Compound, Space group, Theory, Density of electronic states at εF [per eV per atom]
PdAg, No. 221, ML-DFT (r2SCAN), 0.416
La3Au8Ca3, No. 71, ML-DFT (r2SCAN), 0.599
Sc15Ge3RuC10, No. 12, ML-DFT (r2SCAN), 0.283
Sc3Zr3YN8, R-3m, ML-DFT (r2SCAN), 0.0189
Mg5Ag, No. 189, ML-DFT (r2SCAN), 0.266
Ca2Ni4GeS3, No. 63, ML-DFT (r2SCAN), 0.487
Hf5Si, R32, ML-DFT (r2SCAN), 0.692
Sc6ZnBa2, No. 71, ML-DFT (r2SCAN), 0.92
Co2Rh2TiSn2, No. 12, ML-DFT (r2SCAN), 0.451
MgWRh6, No. 123, ML-DFT (r2SCAN), 0.74
MnGa2CoNi3Ge2, Pnma, ML-DFT (r2SCAN), 0.365
Ni2Ir3Ga, No. 123, ML-DFT (r2SCAN), 0.82